formula & functional & remark & work of interfacial separation per unit area [J/m2] \\
\hline
Bi(0001) on NaCl(001) (rock salt structure) & ML-r2SCAN+rVV10 & this method failed a lab check & 0.21 \\
interface between K(110) and K-terminated KMgF3(001) (cubic perovskite type) & ML-r2SCAN+rVV10 & this method failed a lab check & 0.19 \\
interface between Zn(0001) and LaInO3(100) (orthorhombic perovskite type) & ML-r2SCAN+rVV10 & this method failed a lab check & 0.96 \\
Fe(110) on Ta2Si(101) (CuAl2 structure) & ML-r2SCAN+rVV10 & this method failed a lab check & 4.51 \\
interface between Ti(0001) and B-terminated Ta2B(001) (CuAl2 type) & ML-r2SCAN+rVV10 & this method failed a lab check & 5.36 \\
CuPd(110) on BiOCl(001) (matlockite structure) & ML-r2SCAN+rVV10 & this method failed a lab check & 0.57 \\
Re(0001) on ZrC(110) (rock salt structure) & ML-r2SCAN+rVV10 & this method failed a lab check & 4.88 \\
interface between Pb(111) and SrSnO3(001) (orthorhombic perovskite type) & ML-r2SCAN+rVV10 & this method failed a lab check & 0.77 \\
La(001) on Al2O3(11−20) (corundum structure) & ML-r2SCAN+rVV10 & this method failed a lab check & 1.73 \\
interface between Ni(001) and Mg-terminated KMgF3(001) (cubic perovskite type) & ML-r2SCAN+rVV10 & this method failed a lab check & 0.65 \\
interface between Au(001) and PtSi(111) (MnP type) & ML-r2SCAN+rVV10 & this method failed a lab check & 2.40 \\
interface between Cd(0001) and LaScO3(100) (orthorhombic perovskite type) & ML-r2SCAN+rVV10 & this method failed a lab check & 0.70 \\
interface between CuZn(110) and Ti-terminated Ti2GaC(0001) (211 MAX type) & ML-r2SCAN+rVV10 & this method failed a lab check & 4.07 \\
interface between Cr(110) and Co-terminated CoSi(111) (FeSi type) & ML-r2SCAN+rVV10 & this method failed a lab check & 4.06 \\
interface between K(110) and LaInO3(100) (orthorhombic perovskite type) & ML-r2SCAN+rVV10 & this method failed a lab check & 0.83 \\
interface between Sb(0001) and Y2SiO5(−111) (X2 oxyorthosilicate type) & ML-r2SCAN+rVV10 & this method failed a lab check & 0.42 \\
interface between Zr(0001) and CoO-terminated PtCoO2(01−11) (delafossite type) & ML-r2SCAN+rVV10 & this method failed a lab check & 5.17 \\
interface between Nb(110) and TeO2(101) (paratellurite type) & ML-r2SCAN+rVV10 & this method failed a lab check & 4.56 \\
interface between Ti(0001) and Y2SiO5(001) (X2 oxyorthosilicate type) & ML-r2SCAN+rVV10 & this method failed a lab check & 1.87 \\
interface between La(001) and BaO-terminated BaTiO3(001) (cubic perovskite type) & ML-r2SCAN+rVV10 & this method failed a lab check & 1.18 \\
interface between CoAl(110) and Ti5Si3(10−10) (Mn5Si3 type) & ML-r2SCAN+rVV10 & this method failed a lab check & 3.82 \\
Y(0001) on B-ended MgB2(10−14) (aluminium diboride structure) & ML-r2SCAN+rVV10 & this method failed a lab check & 2.87 \\
Al(001) on SnO2(110) (rutile structure) & ML-r2SCAN+rVV10 & this method failed a lab check & 1.99 \\
Mo(110) on YF3(111) (β-YF3 structure) & ML-r2SCAN+rVV10 & this method failed a lab check & 0.88 \\